We used a machine-learned model to estimate what the named method would give for every value below; these are not calculations or measurements. Some random noise has been added.

The ML-predicted r2SCAN functional places the solute segregation energy (energy with the dopant at its preferred interface site less that with it in the semiconductor) for an interface between Cr3Ge and SiGe(001) containing the N-on-Si substitution (remark: an idealized interface) at about -2.75 eV.
The ML-predicted r2SCAN data give the interfacial dopant segregation energy for the LaZn4/Si(001) interface with the Mo interstitial (remark: an idealized interface) as -2.8 eV.
The entry for Lu0.8Nb0.2O1.7 on Ge(001) with S at a site normally held by Ge at the interface (remark: an idealized interface; a learned potential made the glass) records the ML-predicted r2SCAN energy of segregation (dopant at the optimal interface site minus dopant in the semiconductor) as about -1.12 eV.
For the YZn3 (relaxed from COD 2106397)/Si(110) heterointerface hosting an interstitial Nb atom (remark: an idealized interface), the ML-predicted r2SCAN segregation energy (energy change on moving the dopant from inside the semiconductor to its most stable interface site) is -1.97 eV.
The best-site segregation energy (interface minus semiconductor interior) obtained with ML-predicted r2SCAN for the B-on-Si substitution at the boundary between Si(110) and a film of Yb (remark: an idealized interface) is -1.0 eV.
ML-predicted r2SCAN segregation energy (negative when the best interface site is more stable than a site inside the semiconductor) for an extra Nb atom between lattice sites at the Zr3In/Si(001) interface (remark: an idealized interface): -2.1 eV.
The value we adopt for the ML-predicted r2SCAN dopant segregation energy of Sn on a host lattice site in the interfacial region of Cr/Ge(111) (remark: an idealized interface) is -0.11 eV.
The entry for the Ho2Si2O7/Si(001) heterointerface hosting a single Bi atom replacing Si (remark: an idealized interface; a learned potential made the glass) records the ML-predicted r2SCAN dopant segregation energy (positive if the dopant prefers the semiconductor interior to every interface site) as -0.86 eV.
Q: What is the ML-predicted r2SCAN segregation energy (best interface site versus semiconductor bulk, negative values favour pile-up) for S at a site normally held by Ge at the C49-TiSi2/Ge(110) interface (remark: an idealized interface)? A: about -3.1 eV.
If ML-predicted r2SCAN is used for B at a site normally held by Ge at an interface site in the Pt3Sn (relaxed from COD 1523555)/Ge(001) stack (remark: an idealized interface), the resulting interfacial segregation energy is about -0.44 eV.
This section concerns Ti3Ir (relaxed from COD 1537950) on Si(110) with Sn on a host lattice site at the interface (remark: an idealized interface), whose energy of segregation (dopant at the optimal interface site minus dopant in the semiconductor) in ML-predicted r2SCAN is -0.27 eV.
Evaluating the bulk-to-interface transfer energy (dopant energy at the best interface site minus that in the semiconductor) for an extra Cr atom between lattice sites at the Cu/SiGe(110) interface (remark: an idealized interface) with ML-predicted r2SCAN gives -1.35 eV.
Question: For an interstitial N atom at the Zr0.6Tm0.4O1.54N0.17/Si(001) interface (remark: an idealized interface; a learned potential made the glass), what is the interface segregation energy (referenced to the dopant inside the semiconductor, negative if the best interface site attracts it) in ML-predicted r2SCAN? Answer: -2.4 eV.
The ML-predicted r2SCAN number for the segregation energy (energy change on moving the dopant from inside the semiconductor to its most stable interface site) of the Sc_i defect at the Ge(001) face beneath a layer of PrYO3 (remark: an idealized interface; a learned potential made the glass) is about -3.72 eV.
For the interfacial dopant segregation energy for a single Pt interstitial at the interface between ScZn12 and Si(111) (remark: an idealized interface), the ML-predicted r2SCAN value is about -2.6 eV.
For a system consisting of the V5Si3/SiGe(001) interface with one B atom in place of a host Si atom (remark: an idealized interface), the ML-predicted r2SCAN solute segregation energy (energy with the dopant at its preferred interface site less that with it in the semiconductor) is about -1.63 eV.
According to ML-predicted r2SCAN, the dopant segregation energy (best interface site relative to the semiconductor interior, negative if the interface is preferred) for the Pd2Ge/Si(111) interface with substitutional B on the Si site (remark: an idealized interface) equals about -0.3 eV.
The energy of segregation (dopant at the optimal interface site minus dopant in the semiconductor) that ML-predicted r2SCAN assigns to one Cu atom in an interstitial position at the Ge(001) face beneath a layer of RhSi (remark: an idealized interface) is -1.46 eV.
